* TiW4C5 (space group P-6m2): ML-r2SCAN shear modulus G 249 GPa
* Ba2NiO3 (space group Immm), vacancy-mediated barium self-diffusion, ion charge: 2, path: the easiest: ML-HSE06 on a learned potential's paths migration barrier Em 1.3 eV
* CdCrO4 (space group Cmcm), (112) slab: ML-r2SCAN valence band maximum below the vacuum level 7.6 eV
* Fm-3m Co(111) on P-43m Cu3NbS4(110): ML-r2SCAN+rVV10 with HSE06 band edges (remark: this method failed a lab check) n-type Schottky barrier 0.9 eV
* Ti3SnPb2O9 (space group R3m): ML-r2SCAN+U and HSE06 electronic contribution to the dielectric constant 6.0
* SrLa3SbSe4 (space group Pm): ML-r2SCAN (remark: without LO-TO splitting) maximum zone-center phonon frequency (no LO-TO splitting) 181 cm^-1
* C15H13FN2O2S (space group P-1), point defect Br_O: ML-r2SCAN+rVV10 with HSE06 band edges (remark: further charges may be stable) transition level ε(+1/0) measured from the VBM 1.3 eV
* a-SiAlYOxNy (Si:Al:Y = 71:24:5, O:N = 94:6): ML-r2SCAN (remark: a learned potential made the glass) formation energy -2.9 eV atom⁻¹
* ScMg4Hf (space group P4/mmm), (110) slab: ML-r2SCAN electron work function 3.7 eV
* a-Si0.64Al0.25B0.11O0.84N0.66: ML-r2SCAN with HSE06's shift (remark: a learned potential made the glass; this method failed a lab check) estimated Eg (Tauc) 5.3 eV
* a-S79Zr21: ML-r2SCAN+rVV10 (remark: a learned potential made the glass) mass density (ρ) 3.2 g/cm^3
* Mg2CuAu9 (space group P4/mmm), Cu_Au + Au_Cu antisite pair, charge: 0: ML-r2SCAN antisite pair formation energy (nearby sites) 0.0 eV
* BaPd2Al (space group P63/mmc): ML-r2SCAN ħω_p 4.7 eV
* Na2RbAl3F12 (space group R-3m): ML-r2SCAN electron effective mass 0.6 mₑ
* LaRhIrSnP (space group P4/nmm), (100) surface: ML-r2SCAN r²SCAN adsorption energy of CO -2.1 eV
* Cs6Ca3SnHg6S13 (space group Pm-3m): ML-r2SCAN+rVV10 electron effective mass 0.5 mₑ
* Bi3Mo4O16Br (space group P-1), Br on O's site: ML-r2SCAN with HSE06 band edges (remark: further charges may be stable) transition level ε(0/−1) measured from the VBM 3.2 eV
* Sb(0001) on SnO2-ended BaSnO3(001) (cubic perovskite structure): ML-r2SCAN+rVV10 with HSE06 band edges n-type Schottky barrier 0.1 eV
* Cu on AlGaN2(000-1): ML-r2SCAN with HSE06 band edges (remark: this method failed a lab check) n-type Schottky barrier 2.8 eV
* monoclinic magnesium metagermanate (110) with a tetragonal niobium arsenide (101) overlayer: ML-r2SCAN+rVV10 with HSE06 band edges (remark: this method failed a lab check) n-type Schottky barrier 0.4 eV
* Hf2Ge (space group Pnma), (010) slab: ML-r2SCAN electron work function 4.2 eV
* cubic lithium chloride (100)/orthorhombic calcium titanate (010): ML-r2SCAN+rVV10 with HSE06 band edges VBO (LiCl relative to CaTiO3) -0.1 eV
* Cu5ZnSi (space group Cmcm): ML-r2SCAN ħω_p 6.3 eV
* NaGaSe2 (space group I-42d), point defect Li_Na: an ML model of the study of a defect (r2SCAN, against HSE06's band edges) (remark: further charges may be stable) energy of formation of the defect with the Fermi energy at the gap centre, in the growth limit that favours it 0.1 eV
* Sc4Al2O (space group I4/mmm): ML-r2SCAN+rVV10 shear modulus G 50 GPa
* amorphous SiO2/Al2O3-doped MgO (18.8 mol% SiO2 and 4.2 mol% Al2O3): ML-HSE06 (remark: a learned potential made the glass) estimated band gap (tail states included) 4.8 eV
* AtSe (space group Cmc21), (010) slab: ML-r2SCAN+D4 valence band maximum below the vacuum level 5.5 eV
* YSe (space group I41md), (110) slab: ML-r2SCAN electron work function 2.7 eV
* PdPt4Cu (space group P4/mmm): ML-r2SCAN E_form -0.1 eV atom⁻¹
* Mg4V2O9 (space group P-3c1), temperature: 300: ML-r2SCAN+rVV10 average lattice thermal conductivity κL at room temperature without isotope scattering (Boltzmann transport equation, r2SCAN) 5 W m-1 K-1
* a-Si0.66Nb0.3B0.04O1.97N0.1: ML-r2SCAN (remark: a learned potential made the glass) static dielectric constant 6.8
* a-Se46Nb37Ge17: ML-r2SCAN with HSE06's shift (remark: a learned potential made the glass; this method failed a lab check) estimated Eg (Tauc) 1.9 eV